Estimates, from a fitted model

Columns: ML-estimated band gap [electron volts]; ML-estimated bulk modulus K [GPa]
CdIn₂PbS₅ | 1.8 57
Ag₂HgGe₀.₆Si₀.₄S₄ | 2.0 56
CaS₀.₉₅Se₀.₀₅ | 4.4 62
Al₃BSb₄ | 1.2 65
BiSbOSe₂ | 0.69 57
V₀.₁₅Ti₀.₈₅O₂ | 2.2 197
Tl₁.₉₂Cs₀.₀₈TeS₃ (space group Pnma, No. 62) | 1.7 20.6
Sr₅Al₄V₄O₂₁ | 2.8 106
Al0.1Ga0.9N | 3.5 200
Gd₂CI₂ | 0.45 32.5
Ca₂CdN₂ | 1.5 80
Nb₀.₂₅Hf₀.₅N₀.₅O₁.₇₅ | 3.0 134
Cu₁.₄₁Zn₁.₅₉InS₄ (space group F4̄3m, No. 216) | 2.0 70
Na₂TeZrO₆ | 3.6 138
Si₀.₃₉₆Cu₂.₀₃Ge₀.₂₆₄Zn₁.₀₄Sn₀.₃₁Se₄ | 1.4 66
Rb₂Ga₂S₆Si | 3.6 22.8